* Na (110)/β-NaFeO2-structured LiGaO2 (100) stack: ML-r²SCAN+rVV10 with HSE06 band edges n-type barrier height 0.89 eV
* Li6Pd6HCl18 (P1), neutral chlorine vacancy, Cl-rich: ML-r2SCAN formation enthalpy 1.82 eV
* Y5Sc32Al4Ga21Pd7 (P4/mmm): ML-r2SCAN predicted electronic band gap 0.00 eV
* monoclinic TaAs2 (100) on top of cubic BeS (110): ML-r²SCAN+rVV10 (remark: this method failed a lab check) work of separation 0.60 J/m²
* MnSO3·3H2O (P21/c), (001) surface, from the bulk band edges: ML-r²SCAN+U IP 5.91 eV
* Au3Cu on Ga2AsP(110): ML-r²SCAN with HSE06 band edges (remark: this method failed a lab check) n-type barrier height 1.25 eV
* IrTe2 contact to 6H-SiC (000-1): ML-r2SCAN interface energy per unit area 1.03 J/m²
* ScCr3As3 (P4/nmm): ML-r²SCAN+rVV10 plasma energy 2.40 eV
* amorphous Ge24Te57Se19: ML-r²SCAN+rVV10 (remark: a learned potential made the glass) Young modulus 18.4 GPa
* Mg3Zn9Ge16O12 (Im-3m): ML-r2SCAN heat of formation -0.99 eV/atom
* α-Al (100) on top of perovskite KMgH3 (100), fit 3: ML-r²SCAN+rVV10 (remark: this method failed a lab check) work of separation 0.52 J/m²
* RbTaMoSe2S2 (Pmm2), neutral tantalum vacancy, Ta-rich: ML-r²SCAN+rVV10 formation enthalpy 5.61 eV
* ZnCdSe (37.5% Zn)/In0.25Al0.75As0.75Sb0.25 interface grown on InP(001): ML-HSE06 with spin–orbit coupling (remark: this method failed a lab check) band offset VBM(first layer) − VBM(second layer) -0.83 eV
* largely disordered LaZr on amorphous ZrO2 with 4.5 O/nm² between them: ML-r2SCAN (remark: a learned potential made the glass; this method failed a lab check) WF_eff 3.45 eV
* TiPtCuZn intermetallic (F-43m): ML-r2SCAN plasma energy 3.98 eV
* Sb3IrSe3S3 (P2_1/m), (100) surface plane: ML-r²SCAN+rVV10 IP 5.36 eV